Estimated by a model fitted to DFT

formula; symmetry; system; functional; remark; result
θ-Al2O3; C2/m, #12; Cl_O–Re_Al; ML-HSE06 hybrid DFT; shallow levels aren't counted; transition level ε(−1/0) measured from the VBM 6.32 eV
HfSiO4; I41/amd; Cd on Hf's site next to N on O's site; ML-predicted HSE06 hybrid DFT; shallow levels aren't counted; transition level ε(+3/+4) measured from the VBM 0.5 eV
polar orthorhombic HfO2; Pca2_1, #29; Lu_Hf–O_i; estimated HSE06 hybrid DFT; shallow levels aren't counted; transition level ε(−3/−1) measured from the VBM 2.47 eV
h-BN; P6_3/mmc, #194; In_B–K_i; estimated HSE06 hybrid DFT; shallow levels aren't counted; transition level ε(0/+1) measured from the VBM 3.78 eV
HfZrO4; Pc; P on Hf's site next to Re on Zr's site, an ordered alloy; estimated HSE06 hybrid DFT; shallow levels aren't counted; transition level ε(−1/+1) measured from the VBM 4.17 eV
4H-SiC; P6_3mc, #186; Mo_C–F_i; ML-predicted HSE06 hybrid DFT; shallow levels aren't counted; transition level ε(0/+1) measured from the VBM 1.97 eV
monoclinic Ga2O3; -; Ba_Ga–Lu_Ga; estimated HSE06 hybrid DFT; shallow levels aren't counted; transition level ε(−1/0) measured from the VBM 1.29 eV
monoclinic ZrO2; P21/c; Ga on Zr's site next to interstitial O; surrogate HSE06 hybrid DFT; shallow levels aren't counted; transition level ε(−3/−1) measured from the VBM 2.7 eV